Surrogate-model predictions

According to ML-estimated HSE06, the nearest-neighbour pair of Sr occupying one Hf site and Lu substituting for Hf in HfO2 (Pca21) has a binding energy evaluated at the host's own trapped hole's level of 0.01 eV.
According to ML-HSE06, the first-neighbour pair formed by Sn at a site normally held by Si and the Se_C substitutional defect in 4H-SiC (remark: shallow levels aren't counted) has a location of ε(+2/+1) above the valence band edge of 2.42 eV.